# Values estimated by a neural network for known or invented materials

ML-r²SCAN predicts that Ca₁₁Lu₃Te₃O₂₁ in #6 has a formation energy with spin-orbit coupling of -2.86 eV/atom.